Formula	Space group	Method	Remark	Maximum zone-center phonon frequency (no LO-TO splitting) [1/cm]
CdGa3Ag5As4Pt15	Pm	ML-r2SCAN	without LO-TO splitting	261
Li2Te2O5	P42/nmc	ML-r2SCAN	without LO-TO splitting	815
CdNi4Hg3Bi8O24	C2/c	ML-r²SCAN+U	without LO-TO splitting	609
lead tetrafluoride	I4/mmm	ML-r²SCAN+rVV10	without LO-TO splitting	586